Estimates, from a fitted model

ML-estimated mean atomic volume [Å³ per atom]:
LiRbMoH4O6, 12.87
CH6NSiBr3, 16.31
KCaAlF6 (potassium calcium aluminum fluoride), 14.09
Lu-Nb-Au compound LuNb2Au2, 19.00
NdTe3Tl3, 33.8
In3O4, 13.14
KVI3 (potassium vanadium iodide) (space group #139), 36.2
Re3O7Br7, 23.8
Na2.2K0.8FeP2O8, 12.41
La0.3Te0.7H0.92I2, 33.4
K0.75Cs0.25Ni2S2 (potassium cesium nickel sulfide), 19.59
Ca2AlTeCl5O2, 24.6
La3Si2BrO8, 14.91
SrEu3Se4 (strontium europium selenide), 29.8
MgAgPO4, 11.63
BaFeOS, 20.6
K2V2EuO7 (potassium vanadium europium oxide) (space group #113), 16.23
Nd2Si2In, 23.3
NaK2BP2O8 (space group #2), 13.22
Ag4Be3As3ClO12, 13.05
NaMnC5O2N8H3, 12.28
K2HfTe3O12, 14.53
Rb2LiFeGe6N6, 16.51
Hg2FeC4Cl2O4, 20.4
SiClF3, 19.80
Ho2Co15B9 (holmium cobalt boride), 10.00
KTiH2Se2O9, 13.26
BaAlOF3 (space group #62), 13.65
Ag2Al2GeSe2.4S3.6, 22.6
Ba3ErCo2O9 (barium erbium cobalt oxide), 14.47
Ag5Ni2Se6 (silver nickel selenide), 20.3
Ce0.02Nd1.98CuO4 (cerium neodymium copper oxide), 13.39